Properties predicted by machine learning for materials that may not exist (not calculations)

1. Ag2O (100) [Pn-3m] with a BaGeF6 (01-12) [R-3m] overlayer: ML-r2SCAN+rVV10 shortest nearest-neighbour distance across the interface 2.4 Å
2. Ba15Al7In7Sb2O41 (space group Imma), In on Ba's site, in the growth that favours it most: ML-r2SCAN with HSE06 band edges (remark: further charges may be stable) E_form at the VBM (q = +1) -0.9 eV
3. ErMoIn intermetallic (space group P4/nmm): ML-r²SCAN real dielectric function ε1(633 nm) 5
4. La3Y4Zr2Sc15Sb24 (space group I-4m2): ML-r2SCAN+rVV10 magnetic moment 0.00 μB per atom
5. CaSi2Ge2O9 (space group C2): ML-r²SCAN maximum shear piezoelectric charge constant 17 pC/N
6. Li2PbNiO4 (space group I-4m2): ML-r²SCAN predicted minimum vertical gap between the valence and conduction bands 1.0 eV
7. Al(SeS3)F (space group P21/c): ML-r2SCAN+U highest LO phonon frequency at Γ 610 cm^-1
8. Sr16In9Ga8Pd9 (space group Immm): ML-r²SCAN average interband ε₂ between 800 and 2500 nm 32